Compound	Space group	System	Functional	Electron band mass [mₑ]
Cr₃Cd₄SnF₁₉	Cccm, #66	-	ML-r2SCAN+U	2.04
HgV2O2F8	P-1	-	ML-r2SCAN+rVV10	8.8
K₂TiSb₂S₆	R3̄m, #166	-	ML-r2SCAN+rVV10	2.9
S₁₂H₉F₃N₂Zr	P1̄, #2	-	ML-r2SCAN+rVV10	5.1
isokite (CaMg(PO₄)F)	-	-	ML-DFT (r2SCAN)	0.50
Ca₃AlAs₃	Pnma, #62	-	ML-r2SCAN+rVV10, without spin-orbit coupling, over all directions	0.39
K₄Na₃O₆	C2/m, #12	-	ML-DFT (r2SCAN)	6.7
Sr₃La₂WN₆	P4̄2₁c, #114	-	ML-DFT (r2SCAN)	0.77
BaLu₉Zr₅HO₂₄	P4₁, #76	-	ML-DFT (r2SCAN)	4.0
Si7RuO7Se5	P-1	-	ML-DFT (r2SCAN)	2.25
alpha-Ba₂P₂O₇	-	-	ML-HSE06 with spin-orbit coupling where it matters, over all directions	0.51
AlBO₃	P6₃22, #182	-	ML-DFT (r2SCAN)	0.81
Zn3InPS3	R3m	carriers: both	ML-HSE06 with spin-orbit coupling where it matters	0.199
RaGeS2	Pmc21	-	ML-DFT (r2SCAN)	0.46
Ti₂IBr₂Cl	Pmn2₁, #31	-	ML-r2SCAN+U+rVV10	6.3
NaBe₂BO₄	I4̄2m, #121	-	ML-DFT (r2SCAN)	0.52